Machine-learning estimates, not calculations

formula & theory & remark & work of separation [J/m²] \\
\hline
Fm3̄m Ir(111) on top of I4/mcm Fe₂B(101) & surrogate r2SCAN+rVV10 & - & 4.8 \\
P6₃/mmc Mo₂GaC(0001) on top of I4̄2d CuInS₂(110) & surrogate r2SCAN+rVV10 & this method failed a lab check: work of separation & 3 \\
P6₃/mmc Ti₂AlN(0001) on top of Pm3̄m FeNi₃(110) & surrogate r2SCAN+rVV10 & - & 5.2 \\
P4/mbm YB4(110) on R-3m GaGeTe(0001) & surrogate r2SCAN+rVV10 & this method failed a lab check: work of separation & 1 \\
Fm3̄m Co(100) on top of Pm3̄n Nb₃Pt(100) & surrogate r2SCAN+rVV10 & - & 4.3 \\
C2/m CuAl(001) on top of Pnma AlO₂H(100) & surrogate r2SCAN+rVV10 & this method failed a lab check: work of separation & 0.7 \\
Pnma YAlO₃(001) on top of Pnma Ca₂GeO₄(010) & surrogate r2SCAN+rVV10 & - & 1.8 \\
Pmmn RuB₂(100) on top of P4̄m2 CdZnTe₂(112) [zincblende (110)] & surrogate r2SCAN+rVV10 & this method failed a lab check: work of separation & 1.2 \\
P-6m2 NbN(10-11) on I4/mmm Th2N2Te(102) & surrogate r2SCAN+rVV10 & this method failed a lab check: work of separation & 1.7 \\
Im3̄m Cr(110) on top of I222 Ag₂BaSnSe₄(001) & surrogate r2SCAN+rVV10 & this method failed a lab check: work of separation & 2.1 \\
Fm3̄m Ir(110) on top of I4/mmm Sr₄P₂O(001) & surrogate r2SCAN+rVV10 & this method failed a lab check: work of separation & 2.3 \\
Fm-3m Rh(100) on P4/mmm MnAl(001) & surrogate r2SCAN+rVV10 & - & 6 \\
P63/mmc Ta4AlC3(0001) on Pm-3m PdCu3(100) & surrogate r2SCAN+rVV10 & - & 4.6 \\
Pm-3m Ni3Si(111) on P63/mmc SrCuAs(0001) & surrogate r2SCAN+rVV10 & this method failed a lab check: work of separation & 1.3 \\
Cmcm CaAg(001) on I4/mmm Pt2Si(112) & surrogate r2SCAN+rVV10 & - & 2.8 \\
P-6m2 MoP(10-10) on P-3m1 Co2AlSi2(0001) & surrogate r2SCAN+rVV10 & - & 2.5 \\
Ir(001) on Sr-ended SrMoO3(001) (cubic perovskite structure) & surrogate r2SCAN+rVV10 & this method has passed no lab check, and failed one on pairs that react & 1.8 \\
Pm3̄m TbHg(100) on top of Fm3̄m SrF₂(111) & surrogate r2SCAN+rVV10 & this method failed a lab check: work of separation & 0.7 \\
Fd3̄m LaPt₂(111) on top of Pnma Cr₃C₂(001) & surrogate r2SCAN+rVV10 & - & 3 \\
Pm3̄m TiIr₃(100) on top of Pnma YScO₃(100) & surrogate r2SCAN+rVV10 & this method failed a lab check: work of separation & 2.3 \\
Cmcm ScSi(010) on top of P2₁/c MoO₂(010) & surrogate r2SCAN+rVV10 & - & 2.1 \\
C2/m CuAl(112̄) on top of P6₃/mmc Cd(101̄1) & surrogate r2SCAN+rVV10 & - & 1.8 \\
I4/mmm WSi2(110) on Fm-3m K2Pt(111) & surrogate r2SCAN+rVV10 & this method failed a lab check: work of separation & 0.7 \\
P3̄m1 HfTe₂(0001) on top of P2₁3 RuSi(100) & surrogate r2SCAN+rVV10 & this method failed a lab check: work of separation & 0.9 \\
P6₃/mmc Sr(101̄1) on top of P4̄m2 AlInAs₂(001) [zincblende (100)] & surrogate r2SCAN+rVV10 & this method failed a lab check: work of separation & 1.6 \\
Cmcm La₃TaO₇(100) on top of I4̄2d CaGeN₂(001) & surrogate r2SCAN+rVV10 & - & 1.2 \\
P63/mmc Ti2AlN(0001) on I-42m Zr3GeO8(103) & surrogate r2SCAN+rVV10 & this method failed a lab check: work of separation & 3.9 \\
Fm-3m Yb(111) on Pm-3n V3Sb(110) & surrogate r2SCAN+rVV10 & - & 2.5 \\
P6₂22 TaGe₂(0001) on top of R3̄m Ca₂PI(0001) & surrogate r2SCAN+rVV10 & this method failed a lab check: work of separation & 0.5 \\
F4̄3m GaAs(110) on top of I4₁/a SrZnF₄(001) & surrogate r2SCAN+rVV10 & - & 0.8 \\
Pnma Ir2Si(100) on Fm-3m NaCl(100) & surrogate r2SCAN+rVV10 & this method failed a lab check: work of separation & 0.7 \\
P6₃/mmc Sr(101̄1) on top of Fm3̄m VN(100) & surrogate r2SCAN+rVV10 & - & 1.2 \\